Task: estimate the ML-DFT-r2SCAN result for La3VW2 (Immm).
Answer: cohesive energy per atom 5.20 eV per atom

Q: What does ML-r2SCAN+rVV10 give for Si8H16N2NiSe2 (C2/c, no. 15)?
A: The cohesive energy per atom is 3.52 eV per atom.

Task: estimate the ML-r2SCAN+rVV10 result for Rb2K2Ra5O7 (P-3m1, no. 164).
Answer: cohesive energy per atom 4.09 eV per atom

Task: estimate the ML-DFT-r2SCAN result for Sr6RhSi2 (P-62m, no. 189).
Answer: cohesive energy per atom 3.14 eV per atom

Task: estimate the ML-DFT-r2SCAN result for FeRuO3 (P2/c, no. 13).
Answer: cohesive energy per atom 5.16 eV per atom

Q: What does ML-DFT-r2SCAN give for Al2V2Pd3Si4N13 (P3m1, no. 156)?
A: The cohesive energy per atom is 5.54 eV per atom.

Task: estimate the ML-r2SCAN+rVV10 result for TaTe4Pd (Ibam).
Answer: cohesive energy per atom 4.11 eV per atom

Task: estimate the ML-DFT-r2SCAN result for Ti6Al3CuSi2N4 (P-42m, no. 111).
Answer: cohesive energy per atom 5.62 eV per atom

Q: What does ML-DFT-r2SCAN give for Mg2TaNi3Bi3 (Cc, no. 9)?
A: The cohesive energy per atom is 3.72 eV per atom.

Task: estimate the ML-DFT-r2SCAN result for Mo36N19 (C2/m, no. 12).
Answer: cohesive energy per atom 5.69 eV per atom

Q: What does ML-DFT-r2SCAN give for B3CuSr7 (P4/mmm, no. 123)?
A: The cohesive energy per atom is 3.16 eV per atom.

Q: What does ML-r2SCAN+rVV10 give for Al2SnCl8 (C2/c, no. 15)?
A: The cohesive energy per atom is 3.61 eV per atom.

Q: What does ML-DFT-r2SCAN give for SrLa2(SeO3)4 (P-1, no. 2)?
A: The cohesive energy per atom is 4.88 eV per atom.

Task: estimate the ML-DFT-r2SCAN result for Sr5InP2 (I4/mcm, no. 140).
Answer: cohesive energy per atom 3.21 eV per atom

Task: estimate the ML-DFT-r2SCAN result for RbNb3O8 (Cmcm).
Answer: cohesive energy per atom 6.41 eV per atom

Task: estimate the ML-DFT-r2SCAN result for Ca3Au3Al8 (C2/m, no. 12).
Answer: cohesive energy per atom 3.76 eV per atom